At the ML-DD-RSH-CAM level, the C_{N} defect in BaMg3TiN4 [Cm] (remark: further charges may be stable) shows an ε(1-/0) − Ev of 1.57 eV.
At the ML-hybrid DFT (HSE06) level, the Al_{Si} defect in Os2Si3 [Pbcn] (remark: further charges may be stable) shows an ε(1-/0) − Ev of 0.00 eV.
According to ML-r²SCAN+rVV10 with HSE06 band edges, Ag on Zn's site in AgZnInSe3 [Cm] (remark: further charges may be stable) has an ε(1-/0) − Ev of 0.14 eV.
At the ML-r²SCAN+rVV10 with HSE06 band edges level, S on Hg's site in Hg5SeS4 [R3m] (remark: further charges may be stable) shows an ε(1-/0) − Ev of 0.53 eV.
According to ML-DD-RSH-CAM, the H_{i} defect in PbTiO3 [I4/m] (remark: further charges may be stable) has an ε(1-/0) − Ev of 3.90 eV.
According to ML-DD-RSH-CAM, the Co_{S} defect in Ag2SrSnTe3S [Cm] (remark: further charges may be stable) has an ε(1-/0) − Ev of 0.68 eV.
At the ML-r²SCAN+rVV10 with HSE06 band edges level, the C_{Se} defect in VHfP2Se6 [R3] (remark: further charges may be stable) shows an ε(1-/0) − Ev of 0.94 eV.
According to ML-r²SCAN with HSE06 band edges, the N_{Ga} defect in Al2GaN3 [R-3c] (remark: further charges may be stable) has an ε(1-/0) − Ev of 2.31 eV.
At the ML-r²SCAN+rVV10 with HSE06 band edges level, the Sb_{Se} defect in SiAs4Se8 [F-43m] (remark: further charges may be stable) shows an ε(1-/0) − Ev of 0.44 eV.
At the ML-r²SCAN+rVV10 with HSE06 band edges level, the Fe_{Ga} defect in AgGaTeSe [Cc] (remark: further charges may be stable) shows an ε(1-/0) − Ev of 0.65 eV.
At the ML-DD-RSH-CAM level, the Sb_{Al} defect in Al2BiSb [I-42d] (remark: further charges may be stable) shows an ε(1-/0) − Ev of 1.35 eV.
At the ML-r²SCAN with HSE06 band edges level, the Ga_{Ge} defect in Ge [Fd-3m] (remark: further charges may be stable) shows an ε(1-/0) − Ev of 0.03 eV.